Estimated by a model fitted to DFT

Compound & Theory & Remark & Work of separation per unit area [J m⁻²] \\
\hline
orthorhombic Ca$_{3}$SiO (100) covered by orthorhombic Ti$_{3}$B$_{4}$ (001) & estimated r2SCAN+rVV10 & this method failed a lab check: work of separation & 1 \\
cubic PtIn$_{2}$ (110) covered by cubic gold (100) & estimated r2SCAN+rVV10 & - & 2.3 \\
cubic strontium fluoride (111) covered by cubic rubidium sulfide (111) & estimated r2SCAN+rVV10 & - & 0.2 \\
cubic TmMg (100) covered by orthorhombic zirconium disilicide (021) & estimated r2SCAN+rVV10 & - & 3 \\